A fitted model's guesses (not simulated directly)

An Al dopant on a Zn site in KZn2(BO3)Cl2 (space group R32, #155) was studied in ML-r2SCAN with HSE06 band edges (remark: further charges may be stable), where its transition level ε(1+/0) measured from the VBM equals 5.03 eV. Ir(001) on WSi2(110) (molybdenum disilicide structure) was studied in ML-r2SCAN+rVV10 (remark: this method failed a lab check), where its W_sep equals 5.60 J/m^2. Within ML-r²SCAN, CaSrZnIn (space group F-43m, #216) is found to have a bulk modulus of 33.2 GPa. Within ML-r²SCAN, a-Hf0.72Si0.21Al0.07O0.79N0.79 (remark: a learned potential made the glass) is found to have a static relative permittivity of 19.5. Within ML-r²SCAN, Sr2Sb2O5 (space group Pnma, #62) is found to have an isotope-pure κph at T = 300 K, averaged over directions (BTE, r2SCAN) of 2.93 W m-1 K-1. Within ML-r²SCAN, the (1 0 0) surface of Sc2GeSe (space group I41/amd, #141) is found to have a WF of 4.08 eV. CaGa2Si2O8 (space group P21/c, #14) (T/K = 300) was studied in ML-r²SCAN, where its lattice thermal conductivity κ_pure of isotopically pure material equals 3.7 W m-1 K-1. A neutral Sc-site vacancy in ScPt5As (space group Cm, #8) (Sc-rich growth conditions) was studied in ML-r²SCAN, where its E_f equals 4.86 eV. NaMnO2 (space group R-3, #148) was studied in ML-r2SCAN+U+rVV10, where its electron band mass equals 2.8 m0. the Sr2TiO4(001) (K2NiF4 type)/Cd(0001) interface was studied in ML-r2SCAN+rVV10 with HSE06 band edges, where its electron Schottky barrier equals 0.87 eV. FeScSi2O7 (space group C2, #5) was studied in ML-HSE, where its optical permittivity ε_opt equals 3.47. Within an ML model of the study of a defect (r2SCAN, against HSE06's band edges), Zn on B's site in B4C (space group Cm) (remark: further charges may be stable) is found to have a mid-gap defect formation energy in the most favourable chemical-potential limit of 2.88 eV. Sc2CrRh (space group Fm-3m) was studied in ML-r²SCAN, where its shear modulus μ equals 48.6 GPa. The (1 1 1) surface of B2 GdCu was studied in ML-r²SCAN, where its WF equals 2.90 eV. amorphous Ta40Ti32Mo28 oxide was studied in ML-r2SCAN+rVV10 (remark: a learned potential made the glass), where its gravimetric density equals 5.77 g cm⁻³. SrGaBS3O13 (space group P-1, #2) was studied in ML-r2SCAN+rVV10, where its isotope-pure κph at T = 300 K, averaged over directions (BTE, r2SCAN) equals 1.90 W m-1 K-1.